Estimates, from a fitted model

# ML-estimated Poisson's ratio; ML-estimated temperature of fusion [kelvin]; ML-estimated linear thermal expansivity [ppm/K]
TiZrNO, 0.27, 2486, 9.0
Ti2AlC0.57N0.43, 0.18, 2338, 8.1